Machine-learning estimates, not calculations

With estimated HSE06, we obtain for a barium–lithium defect pair (BaHf–LiHf) in monoclinic HfO2 (remark: shallow levels aren't counted) a (0/−1) charge transition level above the VBM of 0.98 eV.